Learned estimates of DFT results for materials that may not exist (not first-principles results).

Q: What does ML-r2SCAN with HSE06 band edges give for MoIr on a SiGe (100) substrate (remark: this method failed a lab check)?
A: The n-type Schottky barrier height is 0.74 eV.

Q: What does ML-DFT-HSE06 give for the (111) surface of Ba2V6O15(TeO3)2 (C2/m) (from the bulk band edges)?
A: The ionization potential (IP) is 8.24 eV.

Task: estimate the ML-r2SCAN+rVV10 result for Ga2SiSe2S (Cmc21).
Answer: K0 28.9 GPa

Task: estimate the ML-r2SCAN+rVV10 result for a-P0.59Si0.41 (2.137 g/cc) (remark: a learned potential made the glass).
Answer: Young's modulus of elasticity 76 GPa

Q: What does ML-r2SCAN+rVV10 give for a-Te0.67W0.28In0.05 (remark: a learned potential made the glass)?
A: The formation energy E_f is -0.08 eV/atom.

Task: estimate the ML-r2SCAN+rVV10 result for C2H5N5 (P21/c).
Answer: electron band mass 5.9 m_e

Task: estimate the ML-r2SCAN+rVV10 result for the (001) surface of Rb2CdGeTe3S (Cm).
Answer: surface energy γ 0.30 J/m^2

Q: What does an ML model of a dielectric-dependent hybrid + SOC give for a La0.5Bi0.5ScO3/SrTi0.75Ge0.25O3 heterostructure (substrate: La0.5Y0.5Al0.25Lu0.75O3(001)) (remark: this method failed a lab check)?
A: The CBO (second layer relative to the first layer) is -0.91 eV.